Estimated by a model fitted to DFT

HfSiO4, Mn(i) with charge +4, zircon-type / ML-predicted r2SCAN / migration energy: 0.85 eV
MgO (Fm-3m), +1 state of Mn_int, rock-salt / ML-predicted r2SCAN / migration barrier: 0.39 eV
Ti, H_Ti with a neighbouring V_Ti, hcp / estimated r2SCAN / migration barrier: 0.78 eV
ZnSe, vacancy-assisted Mn on Zn sites (with V_Zn) with charge -1, zinc-blende / ML-estimated r2SCAN / long-range migration barrier: 1.4 eV
α-Al2O3, Ta_Al–V_Al complex [-2] / ML-predicted r2SCAN / energy barrier for diffusion (excluding formation): 2.71 eV
cubic BN, Nb_B + V_B complex carrying total charge -1 / ML-predicted r2SCAN / rate-limiting migration barrier: 3.86 eV
SnO2 (P42/mnm), N migration by the interstitial mechanism, rutile, charge +5 / ML-HSE06 / kinetic barrier to long-range diffusion: 0.99 eV
ZrO2, Zn interstitial in charge state 0, monoclinic / ML-estimated r2SCAN / energy barrier for diffusion (excluding formation): 2.18 eV
Ga2O3, diffusing Sc interstitials in the +3 charge state, β-phase / ML-predicted r2SCAN / migration barrier: 0.82 eV
In2O3 (Ia-3), mobile interstitial Se in charge state +4, bixbyite / ML-predicted HSE06 / migration enthalpy: 1.62 eV
rock-salt ZrN, Ga on the Zr site paired with a Zr vacancy / estimated r2SCAN / migration energy: 3.81 eV
CoSi2, Al_Si-V_Si pair, fluorite-type / ML-estimated r2SCAN / migration barrier: 1.95 eV